Estimated by a model fitted to DFT

surrogate r2SCAN+rVV10 run on tetragonal Ti₅Te₄(100)/tetragonal CuAlS₂(110) stack (remark: this method failed a lab check: work of separation) finished: work of separation = 0.62 J/m²
surrogate r2SCAN+rVV10 run on Pm-3n V3Si(100) on R-3m PtCoO2(0001) finished: work of separation = 6.64 J/m²